# Estimates from a network trained on simulations for possibly hypothetical materials

When the LaSi–amorphous HfO$_2$ interface, interfacial oxygen 4.5 nm⁻² is calculated with ML-r²SCAN (remark: a learned potential made the glass), the unrelaxed W$_{ad}$ is 3.20 J/m2.
We ran ML-r²SCAN on crystalline Tc3Ta on amorphous ZrO2 (remark: a learned potential made the glass) and found that its unrelaxed W$_{ad}$ is 3.01 J/m2.
When Ni3Bi on amorphous ZrO2 is calculated with ML-r²SCAN (remark: a learned potential made the glass), the unrelaxed W$_{ad}$ is 0.30 J/m2.
We ran ML-r²SCAN on the TaPb–amorphous ZrO$_2$ interface, interfacial oxygen 4.5 nm⁻² (remark: a learned potential made the glass) and found that its unrelaxed W$_{ad}$ is 2.20 J/m2.
We ran ML-r²SCAN on the GaZr–amorphous Al$_2$O$_3$ interface (remark: a learned potential made the glass) and found that its unrelaxed W$_{ad}$ is 1.70 J/m2.
We ran ML-r²SCAN on the SnIn–amorphous SiO$_2$ interface (remark: a learned potential made the glass) and found that its unrelaxed W$_{ad}$ is 0.07 J/m2.
When the crystalline MoTa–amorphous HfO$_2$ interface, interfacial oxygen 7 nm⁻² is calculated with ML-r²SCAN (remark: a learned potential made the glass), the unrelaxed W$_{ad}$ is 2.73 J/m2.
We ran ML-r²SCAN on the largely disordered Cr$_3$Ca–amorphous HfO$_2$ interface, interfacial oxygen 4.5 nm⁻² (remark: a learned potential made the glass) and found that its unrelaxed W$_{ad}$ is 3.41 J/m2.
When the crystalline ReNb–amorphous ZrO$_2$ interface is calculated with ML-r²SCAN (remark: a learned potential made the glass), the unrelaxed W$_{ad}$ is 3.48 J/m2.
When the PtTa–amorphous HfSiO$_4$ interface, interfacial oxygen 2 nm⁻² is calculated with ML-r²SCAN (remark: a learned potential made the glass), the unrelaxed W$_{ad}$ is 1.82 J/m2.
When the crystalline Si$_3$AlC$_4$–amorphous Al$_2$O$_3$ interface is calculated with ML-r²SCAN (remark: a learned potential made the glass), the unrelaxed W$_{ad}$ is 2.63 J/m2.
We ran ML-r²SCAN on the Sb$_3$Sc–amorphous HfO$_2$ interface (remark: a learned potential made the glass) and found that its unrelaxed W$_{ad}$ is 1.76 J/m2.
When largely disordered BaLa on amorphous Al2O3 is calculated with ML-r²SCAN (remark: a learned potential made the glass), the unrelaxed W$_{ad}$ is 3.13 J/m2.
We ran ML-r²SCAN on the crystalline Ti$_3$ZrC$_4$–amorphous HfO$_2$ interface, interfacial oxygen 7 nm⁻² (remark: a learned potential made the glass) and found that its unrelaxed W$_{ad}$ is 3.16 J/m2.
We ran ML-r²SCAN on the crystalline TiZnC$_2$–amorphous HfO$_2$ interface (remark: a learned potential made the glass) and found that its unrelaxed W$_{ad}$ is 2.27 J/m2.
We ran ML-r²SCAN on crystalline MoTa on amorphous Al2O3 with 2 O/nm² between them (remark: a learned potential made the glass) and found that its unrelaxed W$_{ad}$ is 2.28 J/m2.
When the crystalline MoTaN$_2$–amorphous Al$_2$O$_3$ interface is calculated with ML-r²SCAN (remark: a learned potential made the glass), the unrelaxed W$_{ad}$ is 1.25 J/m2.
We ran ML-r²SCAN on the largely disordered CaZr–amorphous HfO$_2$ interface (remark: a learned potential made the glass) and found that its unrelaxed W$_{ad}$ is 3.68 J/m2.
We ran ML-r²SCAN on the AuRe–amorphous SiO$_2$ interface (remark: a learned potential made the glass) and found that its unrelaxed W$_{ad}$ is 0.08 J/m2.
We ran ML-r²SCAN on the Tc–amorphous HfO$_2$ interface, interfacial oxygen 2 nm⁻² (remark: a learned potential made the glass) and found that its unrelaxed W$_{ad}$ is 2.65 J/m2.
When largely disordered CaCd on amorphous ZrO2 is calculated with ML-r²SCAN (remark: a learned potential made the glass), the unrelaxed W$_{ad}$ is 3.20 J/m2.
We ran ML-r²SCAN on crystalline ZrC on amorphous HfSiO4 (remark: a learned potential made the glass) and found that its unrelaxed W$_{ad}$ is 1.32 J/m2.
We ran ML-r²SCAN on Zr3Os on amorphous HfSiO4 with 2 O/nm² between them (remark: a learned potential made the glass) and found that its unrelaxed W$_{ad}$ is 2.59 J/m2.
We ran ML-r²SCAN on the IrMg–amorphous HfO$_2$ interface, interfacial oxygen 4.5 nm⁻² (remark: a learned potential made the glass) and found that its unrelaxed W$_{ad}$ is 3.81 J/m2.
We ran ML-r²SCAN on the Ba$_3$Zr–amorphous Al$_2$O$_3$ interface (remark: a learned potential made the glass) and found that its unrelaxed W$_{ad}$ is 2.54 J/m2.
When the crystalline Al$_3$Cr–amorphous Al$_2$O$_3$ interface is calculated with ML-r²SCAN (remark: a learned potential made the glass), the unrelaxed W$_{ad}$ is 1.51 J/m2.
When the OsTi–amorphous HfSiO$_4$ interface is calculated with ML-r²SCAN (remark: a learned potential made the glass), the unrelaxed W$_{ad}$ is 2.44 J/m2.
When the crystalline MoN–amorphous HfSiO$_4$ interface, interfacial oxygen 4.5 nm⁻² is calculated with ML-r²SCAN (remark: a learned potential made the glass), the unrelaxed W$_{ad}$ is 2.18 J/m2.
When Zn3Mo on amorphous HfO2 is calculated with ML-r²SCAN (remark: a learned potential made the glass), the unrelaxed W$_{ad}$ is 1.09 J/m2.
We ran ML-r²SCAN on the AuTl–amorphous HfO$_2$ interface, interfacial oxygen 7 nm⁻² (remark: a learned potential made the glass) and found that its unrelaxed W$_{ad}$ is 2.54 J/m2.
We ran ML-r²SCAN on the crystalline OsPt–amorphous SiO$_2$ interface (remark: a learned potential made the glass) and found that its unrelaxed W$_{ad}$ is 0.54 J/m2.
We ran ML-r²SCAN on the Ca$_3$Mo–amorphous HfO$_2$ interface (remark: a learned potential made the glass) and found that its unrelaxed W$_{ad}$ is 2.93 J/m2.